Estimated by a model fitted to DFT

{"formula": "P63/mmc MgMoN2(0001) covered by Pm-3m BaMoO3(111)", "xc": "ML-estimated r2SCAN+rVV10", "remark": "this method failed a lab check: work of separation", "work of separation W_sep [J m⁻²]": 3.22}
{"formula": "Ni(111) bonded to TeO2(101)", "xc": "ML-estimated r2SCAN+rVV10", "remark": "this method failed a lab check: a work of adhesion's change between two substrates", "work of separation W_sep [J m⁻²]": 1.36}
{"formula": "I-42m Ag2BaGeS4(110) covered by I4/mmm WSi2(101)", "xc": "ML-estimated r2SCAN+rVV10", "remark": "this method failed a lab check: work of separation", "work of separation W_sep [J m⁻²]": 1.23}
{"formula": "AgMg(110) on ZrSi(111) (FeB structure)", "xc": "ML-estimated r2SCAN+rVV10", "remark": "this method has passed no lab check, and failed one on pairs that react", "work of separation W_sep [J m⁻²]": 2.08}
{"formula": "Pm-3m K3OI(100) covered by P63/mmc Mg(0001)", "xc": "ML-estimated r2SCAN+rVV10", "remark": "this method failed a lab check: work of separation", "work of separation W_sep [J m⁻²]": 1.01}
{"formula": "Fe(110) bonded to rutile-structured TiO2(101)", "xc": "ML-estimated r2SCAN+rVV10", "remark": "this method failed a lab check: a work of adhesion's change between two substrates", "work of separation W_sep [J m⁻²]": 1.97}
{"formula": "P63/mmc Ti3SiC2(0001) on F-43m BP(111)B", "xc": "ML-estimated r2SCAN+rVV10", "remark": "this method failed a lab check: work of separation", "work of separation W_sep [J m⁻²]": 3.97}
{"formula": "Pnma Pd3B(001) on Pm-3m ThTe(110)", "xc": "ML-estimated r2SCAN+rVV10", "work of separation W_sep [J m⁻²]": 2.79}